crystal; space group; theory; remark; result
Zr3Ti3ZnSb; #146; ML-r2SCAN+rVV10; -; free-carrier plasma frequency 1.93 eV
amorphous Hf86Cr14 oxide; -; ML-r2SCAN with HSE06's shift; "a learned potential made the glass; this method failed a lab check"; predicted Tauc gap 4.07 eV
Al9Co9Cu11Rh11; #8; ML-r2SCAN, from the Fermi surface; -; direction-averaged plasma frequency 3.62 eV
1L-SnS on a Mg (0001) electrode; -; ML-r2SCAN+rVV10 with HSE06 band edges; this method failed a lab check; n-type Schottky barrier height 0.65 eV